Estimates for ideal, clean interfaces

| crystal | functional | work of separation per unit area [J/m2] |
|---|---|---|
| I4/mmm Ba2ZnN2(001) on P-4m2 AlInAs2(001) [zincblende (100)] | ML-r2SCAN+rVV10 | 1.35 |
| tetragonal CuAlTe2(110)/rhombohedral RbNdS2(0001) | ML-r2SCAN+rVV10 | 0.25 |